These calculated values have been blurred a little, so none is exact

Formula, Space group, Case, Method, Remark, Migration energy (Em) for three-dimensional transport [eV]
rutile SnO2, "P42/mnm, no. 136", "indium–vacancy pair moving on the tin sublattice, q=-5", approximate HSE06, "r2SCAN's barrier changed by -0.46 eV from the smaller supercell to the larger, so it may not be converged in the cell's size; The guest and the vacancy have formal charges of one sign, so they may repel, and be kept together only by the definition", 1.97